Machine-learning estimates, not calculations

compound  theory  remark  result
cadmium fluoride (111) (fluorite type)–bismuth (0001) interface  ML-r2SCAN+rVV10  this method failed a lab check: a work of adhesion's change between two substrates  work of separation (WoS) 0.41 J/m2
hexagonal zirconium (0001) deposited on tetragonal Cr<sub>5</sub>B<sub>3</sub> (001)  ML-r2SCAN+rVV10  -  work of interfacial separation 4.92 J/m2
cubic yttrium dihydride (111) deposited on tetragonal InGaSb<sub>2</sub> (100) [zincblende (110)]  ML-r2SCAN+rVV10  this method failed a lab check: work of separation  work of interfacial separation 1.2 J/m2
body-centered cubic lithium (110) deposited on rhombohedral molybdenum diboride (01-12)  ML-r2SCAN+rVV10  -  work of interfacial separation 2.88 J/m2
B-terminated zirconium diboride (0001) (aluminium diboride type)–cerium (111) interface  ML-r2SCAN+rVV10  this method has passed no lab check, and failed one on pairs that react  work of separation (WoS) 5.74 J/m2
Fd-3m Ca2Ta2O7(100) on Fm-3m MgSe(100)  ML-r2SCAN+rVV10  -  work of interfacial separation 0.71 J/m2
rhombohedral nickel carbide (01-12) deposited on rhombohedral MgAl<sub>2</sub>Se<sub>4</sub> (0001)  ML-r2SCAN+rVV10  this method failed a lab check: work of separation  work of interfacial separation 0.98 J/m2
P-31m Ta2N(10-10) on Fm-3m LaMg3(110)  ML-r2SCAN+rVV10  -  work of interfacial separation 2.94 J/m2
cubic scandium trialuminide (110) deposited on hexagonal NbAu<sub>2</sub> (10-10)  ML-r2SCAN+rVV10  -  work of interfacial separation 3.51 J/m2
Fm-3m Co(100) on P-6m2 ZrTe(10-10)  ML-r2SCAN+rVV10  -  work of interfacial separation 1.43 J/m2
body-centered cubic lithium (111) deposited on P-Ti<sub>3</sub>AlC (111)  ML-r2SCAN+rVV10  -  work of interfacial separation 2.42 J/m2
L12 trinickel silicide (111) deposited on CrSi2-type niobium digermanide (0001)  ML-r2SCAN+rVV10  -  work of interfacial separation 4.25 J/m2
strontium hafnate (001) (orthorhombic perovskite type)–CuAu (101) interface  ML-r2SCAN+rVV10  this method failed a lab check: a work of adhesion's change between two substrates  work of separation (WoS) 1.05 J/m2
cubic zirconium nitride (100) deposited on cubic ScPtSb (110)  ML-r2SCAN+rVV10  this method failed a lab check: work of separation  work of interfacial separation 1.72 J/m2
I41/amd MoB(001) on P-3m1 MgI2(01-11)  ML-r2SCAN+rVV10  this method failed a lab check: work of separation  work of interfacial separation 0.52 J/m2
zirconia (210) (polar orthorhombic hafnia structure)–tungsten (110) interface  ML-r2SCAN+rVV10  this method failed a lab check: a work of adhesion's change between two substrates  work of separation (WoS) 1.81 J/m2